ML estimates:

ML-DFT-r2SCAN predicts that orthorhombic RhCuAl in Pnma, No. 62 has a product of electrical resistivity ρ and carrier mean free path λ of 13.0 ×10⁻¹⁶ Ω m². ML-DFT-r2SCAN predicts that hexagonal MoCrGaC in P-6m2, No. 187 has a product of electrical resistivity ρ and carrier mean free path λ of 19.7 ×10⁻¹⁶ Ω m².